Estimates, from a fitted model

What's the ML-estimated highest Raman-active frequency of TiSCl? It's 521 cm⁻¹.